# A fitted model's guesses for possibly hypothetical materials (not simulated directly)

With ML-hybrid DFT (HSE06), we obtain for HgGaPaBr6 (P-31c) an estimated band gap of 2.0 eV.

Calculations on monoclinic Ag2GaAlTe2S2 (#5) with ML-hybrid DFT (HSE06) yield an estimated band gap of 1.9 eV.

Calculations on trigonal BaSnGe (#156) with ML-hybrid DFT (HSE06) yield an estimated band gap of 0.0 eV.

With ML-hybrid DFT (HSE06), we obtain for IrSiGa6 (Cmce) an estimated band gap of 0.0 eV.